Machine-learning estimates, not calculations

[ML-predicted hybrid DFT (HSE06)] 4H-carborundum, lithium at an interstitial site complexed with antimony at the silicon position (remark: shallow levels aren't counted): (2+/0) level relative to the valence band maximum = 2.42 eV
[ML-hybrid DFT (HSE06)] wurtzite aluminium nitride, tantalum at the aluminum position complexed with potassium at the aluminum position (remark: shallow levels aren't counted): (1−/2−) level relative to the valence band maximum = 5.29 eV
[ML-estimated hybrid DFT (HSE06)] quartz-type germanium(IV) oxide, manganese at an interstitial site complexed with lutetium at the germanium position: complex binding energy for neutral pair from neutral constituents (> 0 is attractive) = 4.03 eV
[ML-hybrid DFT (HSE06)] diamond (carbon), zinc at a substitutional site complexed with magnesium at a substitutional site: complex binding energy for neutral pair from neutral constituents (> 0 is attractive) = 6.73 eV